Predictions of a model fitted to DFT for real and hypothetical materials (not calculations):

Formula  Symmetry  System  Functional  Conduction-band effective mass [m0]
ilmenite-type ZnMnO3  -  -  ML-r2SCAN+U  2.36
Na2PuF6  Immm  -  ML-r²SCAN  16.6
BaCo3O(PO4)3  P32  -  ML-r2SCAN+U  23.9
Sr6As3P  P21/c  -  ML-r2SCAN+rVV10  0.220
Ba2SrZr2O7  I4/mmm  -  ML-r²SCAN  0.62
In2I3BrF4  C2/c  -  ML-r2SCAN+rVV10  0.63
Ag3TeS3Cl  R3m  -  ML-r2SCAN+rVV10  0.48
Fr2TlGdF6  Fm-3m  -  ML-r²SCAN  1.06
K6Na3CaFe4O11  C2/m  -  ML-r²SCAN  1.41
SnGeF4  P212121  -  ML-r2SCAN+rVV10  1.23
KCaRhF6  P-31c  -  ML-r2SCAN+rVV10  31
Co2O(AsO4)  Pnnm  -  ML-r2SCAN+U  2.9
KNiInCl6  P312  -  ML-r2SCAN+rVV10  18.5
Mg7CoNb16O32  Cm  carriers: electrons  ML-HSE06 with spin-orbit coupling where it matters, over all directions  6.7
SrSc6O4(PO4)4  P-1  -  ML-r²SCAN  12.3
Na3Co4Pt3Br7F18  Cm  -  ML-r2SCAN+U  10.2
YTi9O20  P1  -  ML-r²SCAN  10.7
Ba5Gd8Be4O21  I4/m  -  ML-r²SCAN  3.6
Ba2CaCdPdO6  P21/c  -  ML-r²SCAN  3.4
AsTeSe2  P-1  -  ML-r2SCAN+rVV10  0.52
Zr(SH)2Br  P21/m  -  ML-r2SCAN+rVV10  1.46
Ca4NF5  Immm  -  ML-r²SCAN  0.59
CuNiGaF6  P-31c  -  ML-r2SCAN+U  0.52
Y2InGa4Te12As11  F-43m  -  ML-r2SCAN+rVV10  0.30
Mg6Ti2MnFeSi2O16  P21/c  -  ML-r2SCAN+U  12.3
SnBrCl  P1  -  ML-r2SCAN+rVV10  0.69
ScSbSe3  Pnma  -  ML-r2SCAN+rVV10  0.61
Cs2ZrBr6 (cesium hexabromozirconate)  Fm-3m  -  ML-r2SCAN+rVV10  2.31
Rb6ZnBr8  R-3  -  ML-r2SCAN+rVV10  0.47
Mg5Se4S  R-3m  -  ML-r²SCAN  0.35
MgThSe3  Cmcm  -  ML-r2SCAN, without spin-orbit coupling, over all directions  0.75
CHN5O3  Cc  -  ML-r²SCAN  12.2